Estimated by a model fitted to DFT

When the Mo_Zr-V_O pair in monoclinic ZrO2 (space group P21/c) is calculated with ML-estimated HSE06 (remark: shallow levels aren't counted), the ε(+1/0) referenced to the valence band edge is 3.77 eV.

When a complex of an interstitial vanadium atom and O-site F in theta-alumina (space group C2/m) is calculated with ML-HSE06, the binding energy (neutral pair from neutral constituents, positive means attraction) is 1.39 eV.

When a complex of the K_i defect and Re at a site normally held by Zn at nearest-neighbour separation in zinc-blende ZnTe is calculated with ML-predicted HSE06, the energy gain upon Re_Zn(+1) + K_i(+1) → Re_Zn–K_i(+2) is -0.2 eV.

We ran ML-predicted HSE06 on a Cl_i interstitial paired with a Co_i interstitial in hexagonal GaN and found that its stabilization energy of the pair in Cl_i(+1) + Co_i(+2) → Cl_i–Co_i(+3) is -0.56 eV.

We ran ML-HSE06 on the Mg interstitial carrying total charge +2 in SiC (space group P63mc) (4H) and found that its migration barrier is 2.49 eV.

When Ga replacing a Si atom next to interstitial Na in orthorhombic Si2N2O is calculated with ML-HSE06, the Fermi-level-dependent binding energy at the valence band's top is 0.38 eV.

We ran ML-predicted HSE06 on the 1NN complex of the Ge-on-Cd substitution with the P_Te substitutional defect in zinc-blende CdTe (space group F-43m) (remark: shallow levels aren't counted) and found that its +1/-1 level, VBM-referenced is 1.15 eV.

When yttrium in place of one calcium atom beside scandium replacing a calcium atom in fluorite CaF2 is calculated with ML-predicted HSE06, the binding energy (positive if they attract) (Sc_Ca(0) + Y_Ca(+1) → Sc_Ca–Y_Ca(+1)) is 0.23 eV.

When W on Si's site next to interstitial H in zircon-type HfSiO4 is calculated with ML-estimated HSE06, the Fermi-level-dependent binding energy at the conduction band's bottom is -0.28 eV.

We ran ML-HSE06 on a N atom at an interstitial site beside Ti at a Hf site in Hf0.5Zr0.5O2 in hafnia's polar orthorhombic form, with Hf and Zr in alternate (001) planes (remark: shallow levels aren't counted) and found that its ε(-2/-3) referenced to the valence band edge is 5.2 eV.

When I on O's site next to S on O's site in α-quartz SiO2 (space group P3221) is calculated with ML-predicted HSE06, the pair binding energy (I_O(+1) + S_O(+1) → I_O–S_O(+2)) is -0.07 eV.

When fluorine hopping via vacancies in Ru (space group P63/mmc) (hcp, on Ru's site, paired with a vacancy of Ru) is calculated with estimated r2SCAN, the migration barrier is 1.42 eV.

When the -5 state of Lu on Ti moving with a neighbouring V_Ti in TiO2 (rutile) is calculated with ML-estimated r2SCAN, the migration barrier is 2.2 eV.

We ran estimated HSE06 on a single Cu interstitial adjacent to H at an interstitial site in monoclinic HfO2 (space group P21/c) and found that its binding energy for all-neutral constituents is 3.17 eV.

We ran estimated HSE06 on a single Li atom replacing C paired with the O-on-C substitution at nearest-neighbour distance in C (space group Fd-3m) (remark: shallow levels aren't counted) and found that its (-1/-2) level measured from the valence band maximum is 3.38 eV.

When a complex of Br substituting for O and Ca on the In sublattice at nearest-neighbour separation in bixbyite In2O3 (space group Ia-3) is calculated with estimated HSE06, the binding energy (positive if they attract) (Br_O(+3) + Ca_In(0) → Br_O–Ca_In(+3)) is 1.35 eV.

We ran estimated HSE06 on diffusing Se interstitials carrying total charge +2 in WS2 (space group P63/mmc) (bulk 2H) and found that its kinetic barrier to long-range diffusion is 1.48 eV.

We ran ML-predicted HSE06 on a complex of an interstitial Ni atom and an interstitial vanadium atom in zinc blende boron nitride and found that its binding energy of the complex (> 0 is attractive) for neutral pair from neutral constituents is 2.05 eV.

We ran surrogate HSE06 on one Cl atom in place of a host O atom with the N_O substitutional defect as its nearest neighbour in hexagonal La2O3 (remark: shallow levels aren't counted) and found that its (+6/+5) level measured from the valence band maximum is 1.08 eV.

We ran estimated HSE06 on a nitrogen atom occupying a selenium site paired with tin replacing a tungsten atom in bulk 2H-WSe2 (remark: shallow levels aren't counted) and found that its -1/-2 level relative to the VBM is 0.94 eV.

When diffusing Cu interstitials carrying total charge 0 in orthorhombic YF3 is calculated with ML-estimated r2SCAN, the long-range migration barrier is 0.72 eV.

We ran ML-estimated HSE06 on a nearest-neighbor pair of an extra, interstitial La atom and a F_i interstitial in rhombohedral LaAlO3 (remark: shallow levels aren't counted) and found that its thermodynamic charge transition level (+2/+1) from the valence band is 4.44 eV.

When Al migration by the vacancy mechanism in ZnS (space group F-43m) (zinc-blende, on Zn's site, paired with a vacancy of Zn, charge -1) is calculated with ML-estimated HSE06, the kinetic barrier to long-range diffusion is 1.64 eV.

When the 1NN complex of one Cl atom in place of a host S atom with F occupying one S site in 2H-MoS2 (space group P63/mmc) is calculated with surrogate HSE06, the binding energy for Cl_S(0) + F_S(0) → Cl_S–F_S(0) is 0.49 eV.

We ran surrogate HSE06 on Be at a Ga site paired with a N atom at an interstitial site in β-Ga2O3 (remark: shallow levels aren't counted) and found that its thermodynamic +3/+2 level above the valence band is 0.36 eV.

When the first-neighbour pair formed by B occupying one In site and the Y_Zn substitutional defect in InGaZnO4 (space group P2/m) (an ordered alloy) is calculated with ML-predicted HSE06, the binding energy of the complex formed via B_In(0) + Y_Zn(+1) → B_In–Y_Zn(+1) is 0.41 eV.

When Cl on N's site next to In on Al's site in wurtzite AlN is calculated with ML-estimated HSE06, the binding energy when E_F lies at mid-gap is 0.02 eV.

When a nearest-neighbor pair of interstitial Fe and a La atom occupying a Ge site in quartz-type GeO2 is calculated with ML-HSE06, the binding energy of the complex formed via La_Ge(0) + Fe_i(+2) → La_Ge–Fe_i(+2) is 1.07 eV.

We ran ML-HSE06 on the F_Se-La_Zn complex in zinc-blende ZnSe (remark: shallow levels aren't counted) and found that its transition level above valence band (+2/0) is 1.69 eV.

We ran ML-predicted HSE06 on the Mg_Y-N_O complex in C-type Y2O3 and found that its stabilization energy of the pair in Mg_Y(-1) + N_O(+2) → Mg_Y–N_O(+1) is 1.57 eV.

We ran estimated HSE06 on K substituting for Sn next to Nb substituting for Sn in rutile SnO2 (space group P42/mnm) and found that its binding energy (positive if they attract) (between neutral defects) is 3.22 eV.

When Br in interstitial configuration in charge state +1 in wurtzite BeO is calculated with ML-estimated r2SCAN, the hopping barrier for long-range diffusion is 1.67 eV.